None of the values below was calculated or measured; each is a machine-learned estimate of what the named method would yield. Some random noise has been added.

Question: For one Ta atom in an interstitial position in the interfacial region of Y3Ge5 (AlB2 type with ordered vacancies)/Si(111) (remark: an idealized interface), what is the bulk-to-interface transfer energy (dopant energy at the best interface site minus that in the semiconductor) in ML-r2SCAN? Answer: about 0.1 eV.
The value we adopt for the ML-HSE06 incremental interstitial binding energy of the defect in germanium made by adding an extra Ru atom between lattice sites to a vacant site bordered by four Al in substitutional positions (remark: all defects neutral) is about 2.82 eV.
For reference, the ML-HSE06 trap binding energy (last interstitial only, all species neutral, positive if trapped) for Si containing interstitial Pd attached to a cluster of three Be substituted next to a vacancy is 2.7 eV.
Within ML-r2SCAN, the interface segregation energy for Ga substituting for Si at the interface between Re and Si(110) (remark: an idealized interface) comes to about -1.3 eV.
The entry for Co substituting for Sc in the first coordination shell of N occupying one O site in bixbyite Sc2O3 records the ML-HSE06 binding energy (drop in energy from two distant neutral defects to one neutral pair) as 0.2 eV.
Modelling the Pt_Cu substitutional defect in the first coordination shell of the Zr-on-Cu substitution in Cu2O with ML-HSE06, one finds that the neutral binding energy (referenced to the two isolated neutral defects, positive if pairing is favoured) is 1.9 eV.
The ML-HSE06 data give the binding energy of the added interstitial for silicon containing an extra Li atom between lattice sites attached to a cluster of one Mg substituted next to a vacancy (remark: all defects neutral) as 1.8 eV.
The segregation energy per atom (most stable interface position minus a position inside the semiconductor) obtained with ML-r2SCAN for a substitutional Sb atom at the Ge(111) face beneath a layer of PtGe2 (remark: an idealized interface) is -1.34 eV.
Based on ML-r2SCAN+rVV10, the work of separation (relaxed separated slabs minus the joined interface, per unit area, with the impurity on its preferred side) for In(101) on YAlO3(100) (orthorhombic perovskite structure) with 9.6 Al atoms per square nanometre where the two meet (remark: this method failed a lab check: a work of adhesion's change between two substrates) is estimated at about 1.2 J/m².
When bulk 2H-WSe2 with an extra Au atom between lattice sites sitting right next to the Ti_i defect (remark: all defects neutral) is treated with ML-HSE06, the pairwise binding energy is 1.2 eV.
The relaxed adhesion energy (work per area to split the interface, minimized over which surface keeps the impurity) obtained with ML-r2SCAN for the Ni(111)/SrMoO4(001) (scheelite structure) stack with 6.0e14 atoms/cm² of C between the layers (remark: not checked against measurements) is 0.7 J/m².
With exchange and correlation described by ML-r2SCAN, the best-site segregation energy (interface minus semiconductor interior) for Ag at an interstitial site at the Si(001) face beneath a layer of amorphous ScTaO4 (remark: an idealized interface; a learned potential made the glass) is -1.6 eV.
The ML-r2SCAN result for the segregation energy per atom (most stable interface position minus a position inside the semiconductor) of the Cr interstitial at the boundary between SiGe(001) and a film of Sr (remark: an idealized interface) is about -0.8 eV.
